Surrogate-model predictions

monoclinic LaVO₄ (001) on top of rhombohedral KYS₂ (0001) was studied in ML-predicted r2SCAN+rVV10, where its work per unit area to separate the interface into two free surfaces equals 0.36 J/m^2.
orthorhombic Te₂SO₇ (010) on top of rhombohedral LaCuO₂ (011̄2) was studied in ML-predicted r2SCAN+rVV10, where its work per unit area to separate the interface into two free surfaces equals 0.27 J/m^2.
Within ML-predicted r2SCAN+rVV10, B2 HoMg (100) on top of fcc Pd (100) is found to have a work per unit area to separate the interface into two free surfaces of 4.44 J/m^2.
Within ML-predicted r2SCAN+rVV10, tetragonal BiOBr (001) on top of α-NdB₃O₆ (101̄) is found to have a work per unit area to separate the interface into two free surfaces of 0.32 J/m^2.
P63/mmc Hf(0001) on R-3m PtCoO2(01-12) was studied in ML-predicted r2SCAN+rVV10, where its work per unit area to separate the interface into two free surfaces equals 4.68 J/m^2.
P63/mmc TiSe(10-10) on P42/mmc PtS(001) was studied in ML-predicted r2SCAN+rVV10 (remark: this method failed a lab check: work of separation), where its work per unit area to separate the interface into two free surfaces equals 1.87 J/m^2.
Within ML-predicted r2SCAN+rVV10, P63/mmc Sm(0001) on R-3m B13C2(0001) is found to have a work per unit area to separate the interface into two free surfaces of 3.72 J/m^2.
Pnma Nb2C(100) on R-3c Ni3C(01-12) was studied in ML-predicted r2SCAN+rVV10, where its work per unit area to separate the interface into two free surfaces equals 4.52 J/m^2.